Surrogate-model predictions

Task: estimate the ML-estimated r2SCAN result for C interstitial carrying total charge +4 in SiO2 (α-quartz).
Answer: migration barrier 1.22 eV

Q: What does ML-estimated HSE06 give for Sb interstitial with charge +3 in rutile TiO2?
A: The rate-limiting migration barrier is 1.46 eV.

Q: What does surrogate HSE06 give for mobile interstitial Nb carrying total charge +1 in GaN (wurtzite)?
A: The long-range migration barrier is 1.56 eV.

Q: What does surrogate r2SCAN give for Ga_int carrying total charge -1 in bulk 2H-MoS2?
A: The long-range migration barrier is 1.22 eV.

Task: estimate the ML-predicted r2SCAN result for interstitial Ge atoms in the +2 charge state in wurtzite AlN.
Answer: migration energy 1.24 eV